Q: What does ML-r²SCAN give for the GaP(110)/VZn₃ interface?
A: The interface energy is 0.95 J/m^2.